# Values estimated by a neural network for materials that may not exist (not calculations)

Pt<sub>3</sub>Sn(111)/TiO2-terminated BaTiO<sub>3</sub>(001) (cubic perovskite type) interface by ML-r²SCAN+rVV10 with HSE06 band edges → Schottky barrier Φ<sub>n</sub> 0.40 eV
Sb(0001)/Sr-terminated SrHfO<sub>3</sub>(010) (orthorhombic perovskite type) interface by ML-r²SCAN+rVV10 with HSE06 band edges → Schottky barrier Φ<sub>n</sub> 3.81 eV
CoAl(110) on Sn-ended CaSnO3(010) (orthorhombic perovskite structure) by ML-r²SCAN+rVV10 with HSE06 band edges → Schottky barrier Φ<sub>n</sub> 1.04 eV
Ni(001)/CdF<sub>2</sub>(111) (fluorite type) interface by ML-r²SCAN+rVV10 with HSE06 band edges → Schottky barrier Φ<sub>n</sub> 0.48 eV